orthorhombic GaTl5S4 (Pmmn), interstitial gallium, in the growth that favours it most by ML-r²SCAN+rVV10 with HSE06 band edges (remark: further charges may be stable) => formation energy with the Fermi level at midgap 1.14 eV
orthorhombic CuCsGeTe3 (C2221), copper-site vacancy, in the growth that favours it most by ML-r²SCAN+rVV10 with HSE06 band edges (remark: further charges may be stable) => formation energy with the Fermi level at midgap 0.34 eV